Surrogate-model predictions for real and hypothetical materials:

## orthorhombic Ca₃VN₃(001)/cubic Mg₃NF₃(100) heterojunction
ML-r2SCAN+rVV10 with HSE06 band edges results
valence band discontinuity ΔE_v (positive if higher in the film): 2.02 eV

## TiC(100)/single-layer h-BN contact
ML-r2SCAN+rVV10 with HSE06 band edges results
remark: this method failed a lab check
electron Schottky barrier: 3.08 eV

## amorphous SiO₂/HfO₂ gate stack with 75% Pa–25% Nd oxide dipole layer
ML-r2SCAN results
remark: a learned potential made the glass; this method failed a lab check; the HfO2 is largely crystalline
V_t shift: -0.224 V

## orthorhombic PdCu (Cmcm, No. 63)
ML-r2SCAN results
shear modulus G: 50 GPa

## rhombohedral Sr₂NBr(101̄1) on top of orthorhombic Na₃AgO₂(001)
ML-r2SCAN+rVV10 results
remark: this method failed a lab check
work of separation (WoS): 0.73 J/m²

## a-Ge₁₃Sb₃₃Se₅₄ (at.%)
ML-r2SCAN+rVV10 results
remark: a learned potential made the glass
mass density: 5.07 g/cm^3

## monoclinic ZrMoGa₃ (P2/m, No. 10)
ML-r2SCAN results
bare plasma frequency ω_pl: 3.17 eV

## orthorhombic EuIn (Pmmn, No. 59)
ML-r2SCAN results
bulk modulus: 35.8 GPa

## BaF₂(111)–Os(0001) interface
ML-r2SCAN+rVV10 with HSE06 band edges results
electron Schottky barrier: 3.66 eV

## V(110)/single-layer Bi₂Se₃ contact
ML-r2SCAN+rVV10 with HSE06 band edges results
remark: this method failed a lab check
electron Schottky barrier: -0.40 eV

## a-Ge₁₈Te₈₂ (at.%)
an ML model of a learned potential results
mass density: 5.43 g/cm^3

## trigonal Nb₃V₂SiC (P312, No. 149)
ML-r2SCAN results
predicted VBM–CBM gap: 0.00 eV

## β-Al0.75In0.5Ga0.75O3/β-Al1.5In0.5O3 on β-AlGaO3(−201)
an ML model of a dielectric-dependent hybrid+SOC results
remark: this method failed a lab check
valence band discontinuity ΔE_v (positive if higher in the first layer): 0.36 eV

## monoclinic Ba₄SrAg₂Ge₂Ir (C2/m, No. 12)
ML-r2SCAN results
remark: without LO-TO splitting
highest Γ-point phonon frequency: 202 1/cm

## tetragonal MgF₂(100)/cubic ScPdSb(110) heterojunction
ML-r2SCAN+rVV10 with HSE06 band edges results
valence band discontinuity ΔE_v (positive if higher in the film): -7.19 eV

## monoclinic Ge₁₆Hf₇RuO₃₂ (C2/m, No. 12)
ML-r2SCANh results
formation energy per atom: -2.18 eV/atom

## orthorhombic ordered In₀.₅Ga₀.₅As(010) surface (Pmc2₁, No. 26)
ML-r2SCAN results
ionisation energy: 5.00 eV

## Na on an InP(110) substrate
ML-r2SCAN results
areal energy density of the interface: -0.63 J/m²

## monoclinic ordered Cs₁.₅Li₁.₅FeF₆ (Pm, No. 6)
ML-r2SCAN, quasi-harmonic to first order results
average linear CTE at 300 K (r2SCAN): 32.6 ppm/K

## CaZrO3/Ba0.5Sr0.5TiO3 on LaScO3(001)
an ML model of a dielectric-dependent hybrid+SOC results
remark: this method failed a lab check
valence band discontinuity ΔE_v (positive if higher in the first layer): -0.88 eV

## Hf4ZnC3Bi (P21/m)
ML-r2SCAN results
formation energy per atom: -0.76 eV/atom

## Fm-3m NbN(100) on F-43m CdTe(100)
ML-r2SCAN+rVV10 with HSE06 band edges results
remark: this method failed a lab check
electron Schottky barrier: 0.02 eV

## orthorhombic BaTeO₃(001) surface (Pnma, No. 62), from the bulk band edges
ML-r2SCAN+rVV10 results
ionisation energy: 5.22 eV

## tetragonal Ag₂BaGeS₄(001)/rock-salt MgO(100) heterojunction, coincidence cell 2
ML-r2SCAN+rVV10 with HSE06 band edges results
valence band discontinuity ΔE_v (positive if higher in the film): 1.05 eV